Estimates from a network trained on simulations for known or invented materials:

When amorphous La95Hf5 oxynitride with 53% N is calculated with ML-r²SCAN with HSE06's shift (remark: a learned potential made the glass; this method failed a lab check), the predicted Tauc optical gap is 2.62 eV.